{"compound": "LiMnPO₄(001)", "space_group": "Cmcm", "method": "ML-r2SCAN+U", "ionization potential [eV]": 5.6}
{"compound": "Mg2InLaO5", "space_group": "Cmcm", "method": "ML-r²SCAN", "estimated band gap [eV]": 3.2}
{"compound": "CaSO₄(001)/InP(110) stack", "method": "ML-r2SCAN+rVV10", "remark": "this method failed a lab check", "work of separation [J/m²]": 0.3}
{"compound": "Na₂PbUS₄", "space_group": "P2/m", "method": "ML-r²SCAN", "bulk modulus [GPa]": 43}
{"compound": "SrGe₂O₂N₂", "space_group": "Pbcn", "method": "ML-HSE06", "estimated band gap [eV]": 4.1}
{"compound": "Rb₅AgP₂", "space_group": "R-3m", "system": "Pᵢ defect, at the defect's most favorable μ limit", "method": "ML-r2SCAN with HSE06 band edges", "remark": "further charges may be stable", "formation energy with Fermi level in mid gap [eV]": 1.0}
{"compound": "ZnSr₄S₅(310)", "space_group": "I4/m", "method": "ML-r2SCAN+U", "ionization potential [eV]": 4.8}
{"compound": "Y3ReO8", "space_group": "P21/c", "method": "ML-r²SCAN", "bulk modulus [GPa]": 139}
{"compound": "Li₂Sr₃In₂O₅S₂(107)", "space_group": "I4/mmm", "method": "ML-r²SCAN", "surface energy [J/m²]": 0.9}
{"compound": "film of Au₂Ga on β-Ga₂O₃(100)", "method": "ML-r2SCAN with HSE06 band edges", "remark": "this method failed a lab check", "electron barrier [eV]": 0.5}
{"compound": "amorphous Fe77P6B10Si7", "method": "ML-r²SCAN", "remark": "a learned potential made the glass", "formation energy [eV/atom]": 0.0}
{"compound": "FeCo₂Rh", "space_group": "P4/mmm", "system": "Co_Rh + Rh_Co antisite pair, charge: 0", "method": "ML-r²SCAN", "energy to exchange two nearby atoms [eV]": 0.1}